non-crystalline Sb–Te–Se–S (38 at.% Sb, 45 at.% Te, 10 at.% Se and 7 at.% S) / ML-r²SCAN with HSE06's shift (remark: a learned potential made the glass; this method failed a lab check) / estimated Tauc gap: 0.8 eV
non-crystalline Ag–Ge–Te–Se (9 at.% Ag, 24 at.% Ge, 54 at.% Te and 13 at.% Se) / ML-r²SCAN with HSE06's shift (remark: a learned potential made the glass; this method failed a lab check) / estimated Tauc gap: 0.5 eV
non-crystalline YSiAlOx (Y:Si:Al = 53:35:12) / ML-r²SCAN with HSE06's shift (remark: a learned potential made the glass; this method failed a lab check) / estimated Tauc gap: 6.1 eV
non-crystalline Ti-O-N (N/(N+O) = 0.81) / ML-r²SCAN with HSE06's shift (remark: a learned potential made the glass; this method failed a lab check) / estimated Tauc gap: 2.8 eV
non-crystalline Si-Hf-O-N (cation ratio Si:Hf = 52:48, N/(N+O) = 0.14) / ML-r²SCAN with HSE06's shift (remark: a learned potential made the glass; this method failed a lab check) / estimated Tauc gap: 4.8 eV
non-crystalline W-Ta-O-N (cation ratio W:Ta = 83:17, N/(N+O) = 0.5) / ML-r²SCAN with HSE06's shift (remark: a learned potential made the glass; this method failed a lab check) / estimated Tauc gap: 2.9 eV
amorphous Si64Mo36 oxynitride with 58% N / ML-r²SCAN with HSE06's shift (remark: a learned potential made the glass; this method failed a lab check) / estimated Tauc gap: 3.2 eV
amorphous Al61Lu23Hf16 oxynitride with 22% N / ML-r²SCAN with HSE06's shift (remark: a learned potential made the glass; this method failed a lab check) / estimated Tauc gap: 4.4 eV
non-crystalline Ag–As–Se (18 at.% Ag, 32 at.% As and 50 at.% Se) / ML-r²SCAN with HSE06's shift (remark: a learned potential made the glass; this method failed a lab check) / estimated Tauc gap: 1.0 eV
non-crystalline Ge–As–Se (23 at.% Ge, 46 at.% As and 31 at.% Se) / ML-r²SCAN with HSE06's shift (remark: a learned potential made the glass; this method failed a lab check) / estimated Tauc gap: 1.0 eV
non-crystalline Si-Al-O-N (cation ratio Si:Al = 66:34, N/(N+O) = 0.2) / ML-r²SCAN with HSE06's shift (remark: a learned potential made the glass; this method failed a lab check) / estimated Tauc gap: 5.8 eV
non-crystalline BSiAlOx (B:Si:Al = 58:21:21) / ML-r²SCAN with HSE06's shift (remark: a learned potential made the glass; this method failed a lab check) / estimated Tauc gap: 7.4 eV
non-crystalline AlHfSrOx (Al:Hf:Sr = 65:29:6) / ML-r²SCAN with HSE06's shift (remark: a learned potential made the glass; this method failed a lab check) / estimated Tauc gap: 5.8 eV
amorphous Ni30W28Ba24Ti18 oxide / ML-r²SCAN with HSE06's shift (remark: a learned potential made the glass; this method failed a lab check) / estimated Tauc gap: 4.3 eV
non-crystalline HfWOx (Hf:W = 58:42) / ML-r²SCAN with HSE06's shift (remark: a learned potential made the glass; this method failed a lab check) / estimated Tauc gap: 4.2 eV
non-crystalline lanthanum magnesium oxide (Mg/(La+Mg) = 0.24) / ML-r²SCAN with HSE06's shift (remark: a learned potential made the glass; this method failed a lab check) / estimated Tauc gap: 4.9 eV